These calculated values have been blurred a little, so none is exact.

With exchange and correlation described by approximate HSE06+SOC, the valence band offset Ev(Cd0.1875Mg0.8125Se) − Ev(ZnS0.125Se0.3125Te0.5625) for the CdxMg1−xSe (x = 0.1875)/ZnS0.125Se0.3125Te0.5625 heterojunction grown on InP(001) is -1.27 eV.
For the AlAs/GaAs1−xSbx (x = 0.5) heterojunction grown on In0.1875Al0.8125As(001), the valence band offset Ev(AlAs) − Ev(GaAs0.5Sb0.5) expected from approximate HSE06+SOC is about -1.23 eV.
Going by approximate HSE06+SOC, the valence band offset Ev(GaAs) − Ev(In0.375Ga0.625As0.5P0.5) for the GaAs/In0.375Ga0.625As0.5P0.5 heterojunction grown on GaAs(001) should be 0.3 eV.
In this work, the valence band offset Ev(AlAs0.9375P0.0625) − Ev(Al0.6875Ga0.3125As) for the AlAs1−xPx (x = 0.0625)/AlxGa1−xAs (x = 0.6875) heterojunction grown on GaAs(110) at the approximate HSE06+SOC level is -0.27 eV.
Modelling In0.625Al0.375P/In0.25Al0.75P on GaAs(001) with approximate HSE06+SOC, one finds that the valence band offset Ev(In0.625Al0.375P) − Ev(In0.25Al0.75P) is 0.48 eV.
For β-Al1.5Ga0.5O3/β-Al1.25In0.5Ga0.25O3 on β-Al0.75Ga1.25O3(001) (remark: this method failed a lab check: barrier for holes), we find the approximate dielectric-dependent hybrid+SOC valence band offset Ev(β-Al1.5Ga0.5O3) − Ev(β-Al1.25In0.5Ga0.25O3) to be -0.37 eV.
[approximate HSE06+SOC] The valence band offset Ev(Hg0.125Zn0.375Cd0.5S0.4375Se0.5625) − Ev(Hg0.1875Mg0.8125S0.75Te0.25) for the Hg0.125Zn0.375Cd0.5S0.4375Se0.5625/Hg0.1875Mg0.8125S0.75Te0.25 heterojunction grown on InP(001) is -0.1 eV.
For the ZnTe/CdSe heterojunction grown on GaSb(001), the valence band offset Ev(ZnTe) − Ev(CdSe) at the approximate HSE06+SOC level of theory is 0.6 eV.
Property: valence band offset Ev(In0.125Al0.875N) − Ev(Al0.0625Ga0.9375N); system: the InxAl1−xN (x = 0.125)/AlxGa1−xN (x = 0.0625) heterojunction grown on GaN(0001) (remark: this method failed a lab check: barrier for holes); approximate HSE06+SOC value: about -0.47 eV.
In the approximate HSE06+SOC description of the Si1−xGex (x = 0.75)/Ge1−xSnx (x = 0.03125) heterojunction grown on Si0.25Ge0.75(001), the valence band offset Ev(Si0.25Ge0.75) − Ev(Ge0.96875Sn0.03125) is about -0.22 eV.
Going by approximate HSE06+SOC, the valence band offset Ev(CdS0.625Te0.375) − Ev(CdS0.5625Se0.4375) for CdS0.625Te0.375/CdS0.5625Se0.4375 on ZnTe(001) should be 0.51 eV.
If you need the valence band offset Ev(In0.625Ga0.375As0.9375Sb0.0625) − Ev(AlP0.375Sb0.625) for the In0.625Ga0.375As0.9375Sb0.0625/AlP1−xSbx (x = 0.625) heterojunction grown on InP(110), approximate HSE06+SOC gives 0.13 eV.
System: the SrZrO3/CaZrO3 heterojunction grown on LaInO3(001); functional: approximate dielectric-dependent hybrid+SOC; valence band offset Ev(SrZrO3) − Ev(CaZrO3): -0.1 eV.
Applied to the In0.375Al0.625As0.625P0.375/AlxGa1−xAs (x = 0.8125) heterojunction grown on Al0.8125Ga0.1875As(110), approximate HSE06+SOC gives the valence band offset Ev(In0.375Al0.625As0.625P0.375) − Ev(Al0.8125Ga0.1875As) as 0.12 eV.
